Values estimated by a neural network for known or invented materials.

formula, theory, electron barrier [eV]
Cu(111) on LaScO3(100) (orthorhombic perovskite structure), ML-r2SCAN+rVV10 with HSE06 band edges, 2.44
Cu₃Au (111) in contact with corundum-structured Ga₂O₃ (0001), ML-r2SCAN+rVV10 with HSE06 band edges, 1.96
Sn (100) in contact with WO₃ (010), ML-r2SCAN+rVV10 with HSE06 band edges, 0.01
CuAu(101) on ZrO2(110) (polar orthorhombic hafnia structure), ML-r2SCAN+rVV10 with HSE06 band edges, 2.48